{"compound": "CsNaAgRhF₁₁", "space_group": "P1, triclinic", "method": "ML-r²SCAN", "estimated energy gap [eV]": 0.59}
{"compound": "strontium titanium gallium nitride SrTiGaN₃", "space_group": "Cc, monoclinic", "method": "ML-TASK", "estimated energy gap [eV]": 3.32}
{"compound": "vanadium oxide V₆O", "space_group": "P3̄1c, trigonal", "method": "ML-r²SCAN", "estimated energy gap [eV]": 0.00}
{"compound": "Cu8As3Se", "space_group": "Pmma", "method": "ML-r²SCAN", "estimated energy gap [eV]": 0.00}
{"compound": "Ru-Pt-Ga compound RuPt₃Ga₂", "space_group": "Pmc2₁, orthorhombic", "method": "ML-r²SCAN", "estimated energy gap [eV]": 0.00}
{"compound": "Y-Sc-Ir-Rh compound Y₄Sc₆Ir₅Rh₅", "space_group": "P3̄m1, trigonal", "method": "ML-r²SCAN", "estimated energy gap [eV]": 0.00}
{"compound": "RhTi5S10", "space_group": "P-1", "method": "ML-r²SCAN", "estimated energy gap [eV]": 0.00}
{"compound": "Ca₂Pt₄GeAs₃", "space_group": "P4̄m2, tetragonal", "method": "ML-r²SCAN", "estimated energy gap [eV]": 0.00}
{"compound": "silver tantalum niobium telluride Ag₆TaNbTe₈", "space_group": "P4̄m2, tetragonal", "method": "ML-r²SCAN+rVV10", "estimated energy gap [eV]": 1.14}
{"compound": "erbium manganese carbide Er₂Mn₂C₃", "space_group": "C2/m, monoclinic", "method": "ML-r²SCAN", "remark": "4f levels left out", "estimated energy gap [eV]": 0.00}
{"compound": "Sr8Si3GeIr4O24", "space_group": "P-1", "method": "ML-r²SCAN", "estimated energy gap [eV]": 0.05}
{"compound": "indium aluminum sulfide In₃Al₅S₁₂", "space_group": "Ia3̄d, cubic", "method": "ML-r²SCAN", "estimated energy gap [eV]": 2.03}
{"compound": "magnesium nickel silicide MgNi₃Si₂", "space_group": "P3̄m1, trigonal", "method": "ML-r²SCAN", "estimated energy gap [eV]": 0.00}
{"compound": "platinum gallium silicide Pt₃Ga₂Si₄", "space_group": "P3̄m1, trigonal", "method": "ML-r²SCAN", "estimated energy gap [eV]": 0.00}
{"compound": "Sr₄GeBi", "space_group": "C2/c, monoclinic", "method": "ML-r²SCAN", "estimated energy gap [eV]": 0.00}
{"compound": "Ni-Rh-Zn compound Ni₂Rh₄Zn", "space_group": "C2/m, monoclinic", "method": "ML-r²SCAN", "estimated energy gap [eV]": 0.00}